ML estimates for materials that may not exist (not calculations):

ML-r2SCAN gives orthorhombic Mg-Co-Zn compound Mg2CoZn3 in Cmmm, orthorhombic a bulk modulus of 77 GPa. ML-HSE06 predicts that orthorhombic ordered Al0.5Ga0.5TeS in Pnnm, orthorhombic has an estimated bandgap of 1.47 eV. ML-optB86b-vdW predicts that triclinic PbSnO4N2H16I4Na2 in P1, triclinic has a ΔEf of -0.76 eV/atom. ML-HSE06 gives triclinic Na14SrAs7H9 in P1, triclinic an estimated bandgap of 1.64 eV. ML-r2SCAN predicts that a largely disordered PtTl gate electrode on amorphous Al2O3 (remark: a learned potential made the glass; this method failed a lab check) has a gate electrode EWF of 4.28 eV. ML-r2SCAN+rVV10 gives α-Ti3AlC2(0001) on apatite Ca5P3O12F(11-20) (remark: this method failed a lab check) an ideal work of separation (W_sep) of 1.15 J m⁻². ML-r2SCAN+rVV10 gives two-layer Fe2Ga2Se5 (remark: this method failed a lab check) a work of adhesion (Wad) of 0.274 J m⁻². ML-r2SCAN predicts that the (001) surface of Gd7ScNb8O32 in C2 has a valence band maximum below the vacuum level of 7.16 eV. ML-r2SCAN gives Sc3GaO6 in Cmc21 (at 300 K) a lattice thermal conductivity κ_pure of isotopically pure material of 4.5 W/mK. ML-r2SCAN+rVV10 with HSE06 band edges gives I-42d SiO2(110) on P4/nmm SnO(001) a valence band lineup (film measured from the substrate) of -4.64 eV. ML-r2SCAN predicts that trigonal ordered Sr0.2Ca0.8O in P3m1, trigonal (remark: without LO-TO splitting) has a highest-frequency Γ mode without LO–TO splitting of 537 1/cm. ML-r2SCAN predicts that tetragonal LiCa2AsTe in P4/mmm, tetragonal has a mh* of 0.42 mₑ.